Surrogate-model predictions

Crystal & Theory & Ideal work of separation [J/m^2] \\
\hline
film of TiSb$_{2}$(101) on CuAl$_{2}$(110) & ML-predicted r²SCAN+rVV10 & 1.58 \\